Estimates, from a fitted model

ML-estimated C12 [GPa]
La₁.₉₅Sr₀.₀₅CuO₄ (I4/mmm, no. 139) | 100
Ho4ZnIn | 38
BiNaRb₂Cl₆ | 12